{"formula": "Mg0.49Al0.45Si0.06O1.29 glass", "xc": "ML-r²SCAN", "remark": "a learned potential made the glass", "energy of formation (E_form) [eV/atom]": -2.98}